{"formula": "Ba4 Sb1 Sn1", "sg": "No. 141", "xc": "ML-r2SCAN+rVV10", "formation energy from the elements [eV atom⁻¹]": -0.91}
{"formula": "Tc in Ti at 550 K", "xc": "ML-DFT (r2SCAN)", "free energy of grain boundary segregation [eV]": -0.44}
{"formula": "Ba5 Hf10 Mg6 O35 Zn4", "sg": "No. 33", "case": "(010)-oriented surface", "xc": "ML-DFT (r2SCAN)", "ionization potential [eV]": 5.45}
{"formula": "RbCu2GeS3", "sg": "P-1", "case": "(101) surface", "xc": "ML-DFT (r2SCAN)", "surface energy [J m-2]": 0.24}
{"formula": "Cu (001) coating on Ti-terminated Ti3SiC2 (0001)", "xc": "ML-r2SCAN+rVV10", "remark": "this method failed a lab check", "ideal work of separation (W_sep) [J m-2]": 4.23}
{"formula": "interface of In0.0625Ga0.9375P0.6875Sb0.3125 with In0.125Al0.125Ga0.75P on Al0.5Ga0.5As(001)", "xc": "ML-HSE06 + spin-orbit coupling", "remark": "this method failed a lab check", "conduction band discontinuity ΔEc (positive if higher in the second layer) [eV]": -0.23}
{"formula": "Bi1 Ca1 Co3 O7", "sg": "No. 5", "case": "carriers: electrons", "xc": "ML-HSE06 with spin-orbit coupling where it matters, over all directions", "effective mass of electrons [mₑ]": 2.71}
{"formula": "SiO2 with a Ga3Al overlayer", "xc": "ML-DFT (r2SCAN)", "remark": "a learned potential made the glass; this method failed a lab check", "Φm,eff [eV]": 4.11}